# Output of a DFT surrogate for known or invented materials

amorphous BN:H (79 at.% B, 6 at.% N and 15 at.% H, mass density 1.470 g cm⁻³) | ML-r2SCAN+rVV10 (remark: a learned potential made the glass) | Young's modulus 98 GPa
SiSeTe [P21/c] | ML-r2SCAN+rVV10 | static dielectric constant 7.7
AlAs1−xSbx (x = 0.5625)/AlAs1−xSbx (x = 0.5) on GaSb(001) | ML-HSE06 + spin-orbit coupling (remark: this method failed a lab check) | hole barrier from the first layer into the second 0.03 eV
Sc14Mn6AtIO26 [C2/c] | ML-r2SCAN+U and HSE06 | static dielectric constant 17.2